Estimated by a model fitted to DFT

Compound; Method; Remark; Ideal work of separation [J m⁻²]
ZnSe(100) with a SrRuO3(010) overlayer; estimated r2SCAN+rVV10; this method failed a lab check: work of separation; 1.55
C2/m Ni3Sn4(20-1) on P4/nmm TaMoN(001); estimated r2SCAN+rVV10; -; 1.52